Formula, Symmetry, System, Theory, Work function [eV]
(1 1 0) CsSr2CuO5 surface, P4/mmm, -, ML-r2SCAN meta-GGA, 3.72
Nb4Mn3Fe, Im-3m, (310) surface, ML-r2SCAN meta-GGA, 3.79